ML-r²SCAN+rVV10 gives the (2 1 0) surface plane of In3GaP4 (space group P-43m, #215) (from the bulk band edges) an ionization potential of 5.10 eV.
ML-r2SCAN meta-GGA gives Cu3Ga9AlP7Se6 (space group Pbam, #55) an electronic permittivity by r2SCAN of 9.3.
ML-r2SCAN meta-GGA gives the (10-11) surface plane of Ag4ZrSe3O (space group P63mc, #186) (from the bulk band edges) an ionization potential of 5.48 eV.
an ML model of the study of adsorption in HSE06+D4 (starting from r²SCAN's structures) gives the (0 1 1) surface plane of Al6Be5O14 (space group P21, #4) an adsorption energy of F by HSE06+D4 of 0.32 eV.
ML-r2SCAN meta-GGA gives Sn3Ir2Rh (space group Amm2, #38) a plasma frequency of 4.90 eV.
ML-r²SCAN+U+rVV10 predicts that the (0 1 1) surface plane of Na2CuSe2O8 (space group P-1, #2) has a surface energy of 0.35 J/m².
ML-r²SCAN+rVV10 gives the (1 3 1) surface plane of CuLi3O2F2 (space group C2/m, #12) an ionization potential of 6.00 eV.
ML-r2SCAN meta-GGA predicts that GaCdOAs (space group Pca21, #29) (evaluated at temperature T = 300 K) has an isotopically pure lattice thermal conductivity of 5.1 W/(m K).